## Ba9F53Nb7 (space group P1)
ML-r2SCAN results
effective mass of electrons: 48 m0